Output of a DFT surrogate for known or invented materials (not first-principles results).

Task: estimate the ML-r2SCAN meta-GGA result for the dilute limit of Sc doping in Ag.
Answer: heat of solution from its element -0.5 eV

Task: estimate the ML-r2SCAN+rVV10 result for a Sb(0001)/rock salt-structured SrO(001) stack (remark: this method failed a lab check).
Answer: work of separation 0.4 J/m²

Task: estimate the ML-r2SCAN+rVV10 result for CsBr(110) deposited on TeO2(100) (remark: this method failed a lab check).
Answer: work of separation 0.3 J/m²

Task: estimate the ML-HSE06+SOC result for the Ge/Si0.78125Ge0.21875 interface, (001) orientation, at the in-plane lattice constant of Si0.21875Ge0.78125 (remark: this method failed a lab check).
Answer: hole barrier from the first layer into the second 0.5 eV

Q: What does ML-DD-r2SCANH with spin-orbit coupling give for AlTe (space group C2/m, #12)?
A: The predicted band gap is 2.2 eV.

Task: estimate the ML model of a learned potential result for melt-quenched amorphous Ge15As29Te13Se43.
Answer: density 4.4 g/cm³

Q: What does ML-r2SCAN meta-GGA give for Sn4TiY (space group F-43m, #216)?
A: The shear modulus is 30 GPa.

Q: What does ML-r2SCAN+rVV10 give for the (-121) surface of K2SiS3 (space group P-1) (from the bulk band edges)?
A: The ionization energy is 4.9 eV.

Task: estimate the ML-HSE06 hybrid DFT result for the (10-1) surface of Rb2PuHgF11 (space group P21/m) (from the bulk band edges).
Answer: ionization energy 9.8 eV

Q: What does ML-RPBE give for the (11-1) surface of ScZrTe3 (space group C2/m)?
A: The surface energy is 0.2 J/m2.

Task: estimate the ML-HSE06 hybrid DFT result for KLuSe2O8 (space group R-3, #148).
Answer: predicted band gap 6.0 eV

Task: estimate the ML-r2SCAN meta-GGA result for Au3Tl on amorphous ZrO2 with 7 O/nm² between them (remark: a learned potential made the glass; this method failed a lab check).
Answer: effective work function 5.8 eV

Q: What does ML-r2SCAN meta-GGA give for Pd3B on a SiGe(001) substrate?
A: The interface energy is -0.2 J/m².

Q: What does ML-r2SCAN meta-GGA give for RbS2NpO8 (space group C2/m)?
A: The hole mass is 43 m_e.

Task: estimate the ML-r2SCAN+rVV10 with HSE06 band edges result for monolayer h-BN on ZrC(100) (remark: this method failed a lab check).
Answer: electron barrier 2.4 eV

Q: What does ML-HSE06+SOC give for the Si0.21875Ge0.75Sn0.03125/Si interface, (110) orientation, at the in-plane lattice constant of Ge (remark: this method failed a lab check)?
A: The electron barrier from the first layer into the second is -0.4 eV.